Machine-learning estimates, not calculations

crystal	method	interfacial work of separation [J/m²]
tetragonal InGaSb2(001) [zincblende (100)]/cubic Li2AgSb(100) stack	ML-predicted r2SCAN+rVV10	1.23